Estimates, from a fitted model

# ML-estimated phononic thermal conductivity [W/m·K]
YBi3S6: 1.12
Co0.8Ni0.2Sb3: 4.84
SnTe7CrSb3: 0.59
GeBi3SbSe7: 0.61
Se2AuP: 0.93
Ca3Mg2Sb4 [No. 12]: 1.55
Na0.9InZn0.1Se2: 0.87
CoRhGe6: 2.76